Estimates for ideal, clean interfaces

MoB(001) (I4_1/amd)/ZnFe2O4(100) (Fd-3m) junction; ML-predicted r2SCAN+rVV10 (remark: this method failed a lab check: work of separation); work per unit area to separate the interface into two free surfaces: 2.35 J/m^2
W-terminated CuAl2-type W2B(001)/Mo(110) interface; ML-predicted r2SCAN+rVV10 (remark: this method has passed no lab check, and failed one on pairs that react); reversible work per unit area to separate the interface into two free surfaces: 6.2 J/m^2
F-43m LuNiSb(100) on P4/nmm LaOF(001); ML-predicted r2SCAN+rVV10; work per unit area to separate the interface into two free surfaces: 1.32 J/m^2
Fm-3m Rb2PtCl6(111) on I41/amd TbPO4(100); ML-predicted r2SCAN+rVV10; work per unit area to separate the interface into two free surfaces: 0.51 J/m^2
WSi2(001) (I4/mmm)/TaNi2(112) (I4/mmm) junction; ML-predicted r2SCAN+rVV10; work per unit area to separate the interface into two free surfaces: 5.21 J/m^2
Fm-3m YN(100) on Pbcn MgNb2O6(010); ML-predicted r2SCAN+rVV10; work per unit area to separate the interface into two free surfaces: 1.71 J/m^2
V2AlC(0001) (P6_3/mmc)/CaPtO3(110) (Cmcm) junction; ML-predicted r2SCAN+rVV10 (remark: this method failed a lab check: work of separation); work per unit area to separate the interface into two free surfaces: 5.64 J/m^2
Im-3m Cr(110) on P4mm BaTiO3(100); ML-predicted r2SCAN+rVV10 (remark: this method failed a lab check: work of separation); work per unit area to separate the interface into two free surfaces: 2.45 J/m^2
Ta(110) (Im-3m)/LaNi2(111) (Fd-3m) junction; ML-predicted r2SCAN+rVV10; work per unit area to separate the interface into two free surfaces: 2.88 J/m^2
R-3m CuGaO2(01-12) on I-42d CuBSe2(110); ML-predicted r2SCAN+rVV10; work per unit area to separate the interface into two free surfaces: 0.47 J/m^2
YZn(110) (Pm-3m)/LaPb3(100) (Pm-3m) junction; ML-predicted r2SCAN+rVV10; work per unit area to separate the interface into two free surfaces: 1.88 J/m^2
TiGa3(001) (I4/mmm)/CuInS2(110) (I-42d) junction; ML-predicted r2SCAN+rVV10 (remark: this method failed a lab check: work of separation); work per unit area to separate the interface into two free surfaces: 1.67 J/m^2